| formula | method | remark | n-type barrier height [eV] |
|---|---|---|---|
| Pmmn Cu3Al(001) on Fd-3m MgAl2O4(100) | ML-r2SCAN+rVV10 with HSE06 band edges | this method failed a lab check | 2.99 |
| LaPd3(111)/LiBr(100) contact | ML-r2SCAN+rVV10 with HSE06 band edges | this method failed a lab check | 2.59 |